Neural-network predictions for known or invented materials.

Compound, Symmetry, Case, Theory, Remark, Result
Fm-3m NaCl(110) on P2/c InTaO4(110), -, -, ML-r²SCAN+rVV10 with HSE06 band edges, -, valence band lineup (NaCl measured from InTaO4) -0.09 eV
Au4CuSr3, P4/mmm, (103) surface, ML-r2SCAN meta-GGA, -, E_surf 0.57 J/m2
Al2GeTeAu8S8, I-42m, -, ML-r2SCAN meta-GGA, -, predicted band-gap energy 0.83 eV
Li2Te·2H2O, Cmmm, -, ML-HSE06 hybrid DFT, -, predicted band-gap energy 3.59 eV
PtCo3Fe2, P-62m, "Fe/Co site exchange, charge: 0", ML-r2SCAN meta-GGA, -, antisite pair formation energy (nearby sites) 0.11 eV
NdHf3S6, I41/amd, -, ML-r2SCAN meta-GGA, -, ΔE_f -1.88 eV atom⁻¹
CoPd(02-21) slab, R-3m, -, ML-r2SCAN meta-GGA, -, E_surf 1.82 J/m2
Ba3Sr2Si2N6, C2/c, "(110) surface, from the bulk band edges", ML-HSE06 hybrid DFT, -, IP 2.27 eV
UCu3Cs2S5, Cmcm, -, ML-r2SCAN meta-GGA, -, elastic shear modulus 20.6 GPa
Sn4ZnF10, R-3m, -, ML-r²SCAN+U, -, electron effective mass m* 0.95 m₀
ZnMgCaAs2, P3m1, -, ML-HSE06 hybrid DFT, -, predicted band-gap energy 1.54 eV
tetragonal MoO2(100) on orthorhombic BaMgF4(010), -, -, ML-r²SCAN+rVV10 with HSE06 band edges, this method failed a lab check, Φ_Bn 4.88 eV
TiAg3, P42/mnm, -, ML-r2SCAN meta-GGA, -, ΔE_f 0.05 eV atom⁻¹
MnTe homobilayer, -, -, ML-r²SCAN+rVV10, this method failed a lab check, W_sep 0.318 J/m2
K0.5Na0.5TaO3/Ba0.5Ca0.5TiO3 on LaScO3(001), -, -, an ML model of a dielectric-dependent hybrid + spin-orbit coupling, this method failed a lab check, valence band lineup (K0.5Na0.5TaO3 measured from Ba0.5Ca0.5TiO3) -0.25 eV
Ag2Ga2F10·H2O, Cmce, -, ML-r2SCAN meta-GGA, -, electron effective mass m* 2.38 m₀
VCdCsO4, Pnma, -, ML-HSE06 hybrid DFT, -, high-frequency dielectric constant 3.19
1L-ZrS2/Cr(110), -, -, ML-r²SCAN+rVV10, -, work of adhesion W_adh for rigid separation 2.90 J/m2
"TeLiON glass (32.1 at.% Te, 4.8 at.% Li, 56.2 at.% O and 6.9 at.% N)", -, -, ML-r²SCAN with HSE06's shift, a learned potential made the glass; this method failed a lab check, predicted Tauc bandgap E_g 3.38 eV
Cu6AlSi, Pmm2, -, ML-GGA-PBEsol, -, electrical resistivity at 300 K 5.8 μΩ-cm
Ca4InSi3, Pmm2, "Si and Ca on each other's sites, charge: 0", ML-r2SCAN meta-GGA, -, antisite pair formation energy (nearby sites) 3.46 eV
Zn6Pd5Mg, Immm, -, ML-r2SCAN meta-GGA, -, plasma energy 6.52 eV
Si15F16O4, P-1, -, ML-r²SCAN+rVV10, -, hole effective mass m_h* 2.19 m₀
amorphous Cu54B27Hf19 oxide, -, -, ML-r2SCAN meta-GGA, a learned potential made the glass, static relative permittivity ε_r 11.8